Within ML-r2SCAN, the (011) face of NaMg2LaSe4 in Imma is found to have a surface energy σ of 0.5 J/m².
Within ML-r2SCAN, ordered K1.5Li1.5YPuGeS6 in P-1 is found to have a hole mass of 9 m0.
The (101) face of MgRuZr in Pnma was studied in ML-r2SCAN+rVV10, where its work function equals 3.6 eV.
Ge/Si0.59375Ge0.40625 on Ge(110) was studied in ML-HSE06 with spin–orbit coupling (remark: this method failed a lab check), where its conduction band offset of Si0.59375Ge0.40625 with respect to Ge equals -0.2 eV.
MgSc2SnGeS7 in R-3 was studied in ML-r2SCAN, where its estimated E_g equals 1.1 eV.
the CaZrO3/BaSnO3 interface, (001) orientation, at the in-plane lattice constant of GdScO3 was studied in an ML model of a dielectric-dependent hybrid with spin–orbit coupling (remark: this method failed a lab check), where its conduction band offset of BaSnO3 with respect to CaZrO3 equals -2.9 eV.
Within ML-r2SCAN, the (011) face of Pt2As3 in P-1 is found to have an energy of oxygen adsorption with the regularized-restored SCAN (r²SCAN) functional of 1.1 eV.
The F_Ni defect in KNiF5 in P21/c was studied in ML-r2SCAN+rVV10 with HSE06 band edges (remark: further charges may be stable), where its (+/0) donor level above the valence band equals 1.3 eV.